| compound | space group | theory | long-wavelength index of refraction |
|---|---|---|---|
| Ni<sub>2</sub>O(GeO<sub>3</sub>) | Pnma | ML-r2SCAN+U shifted to the HSE06 gap | 1.94 |
| KTl<sub>2</sub>Cl<sub>3</sub> | Immm | ML-r2SCAN shifted to the HSE06 gap + SOC | 1.94 |
| Ba<sub>9</sub>Li<sub>8</sub>Ti<sub>3</sub>At<sub>6</sub>O<sub>18</sub> | Amm2 | ML-r2SCAN shifted to the HSE06 gap | 2.05 |
| RbSH·H2O | Cmc21 | ML-r2SCAN+rVV10 shifted to the HSE06 gap | 1.63 |